cubic thorium mononitride (100)/monoclinic yttrium orthosilicate (10-1) interface
functional: ML-r2SCAN+rVV10 with HSE06 band edges
remark: this method failed a lab check
Schottky barrier to the conduction band: 1.22 eV

orthorhombic LaRh (010)/orthorhombic PtGeSe (010) interface
functional: ML-r2SCAN+rVV10 with HSE06 band edges
remark: this method failed a lab check
Schottky barrier to the conduction band: 0.23 eV

Fm-3m Pt(100) on R-3m SrNiF6(10-10)
functional: ML-r2SCAN+rVV10 with HSE06 band edges
remark: this method failed a lab check
Schottky barrier to the conduction band: 0.45 eV

R-3m Y2C(10-14) on P212121 Ag2GeO3(001)
functional: ML-r2SCAN+rVV10 with HSE06 band edges
remark: this method failed a lab check
Schottky barrier to the conduction band: -0.12 eV

orthorhombic Cr3C (011)/tetragonal AlInP2 (001) [zincblende (100)] interface
functional: ML-r2SCAN+rVV10 with HSE06 band edges
remark: this method failed a lab check
Schottky barrier to the conduction band: 0.99 eV

Cmcm YGe(001) on Pm-3m Sr3BiN(110)
functional: ML-r2SCAN+rVV10 with HSE06 band edges
remark: this method failed a lab check
Schottky barrier to the conduction band: 0.33 eV

monoclinic zirconium tritelluride (001)/tetragonal BaAu2O4 (112) interface
functional: ML-r2SCAN+rVV10 with HSE06 band edges
remark: this method failed a lab check
Schottky barrier to the conduction band: 1.28 eV

cubic LaNi2 (100)/tetragonal magnesium germanium phosphide (001) interface
functional: ML-r2SCAN+rVV10 with HSE06 band edges
remark: this method failed a lab check
Schottky barrier to the conduction band: 0.77 eV

orthorhombic Ir2Si (001)/cubic cuprous oxide (111) interface
functional: ML-r2SCAN+rVV10 with HSE06 band edges
remark: this method failed a lab check
Schottky barrier to the conduction band: 1.00 eV

cubic palladium (100)/tetragonal zinc tin phosphide (110) interface
functional: ML-r2SCAN+rVV10 with HSE06 band edges
remark: this method failed a lab check
Schottky barrier to the conduction band: 0.91 eV

tetragonal Hf3Si2 (100)/orthorhombic disilicon dinitride oxide (010) interface, fit 2
functional: ML-r2SCAN+rVV10 with HSE06 band edges
remark: this method failed a lab check
Schottky barrier to the conduction band: 3.44 eV

orthorhombic niobium monoboride (001)/tetragonal lead titanate (100) interface
functional: ML-r2SCAN+rVV10 with HSE06 band edges
remark: this method failed a lab check
Schottky barrier to the conduction band: 0.44 eV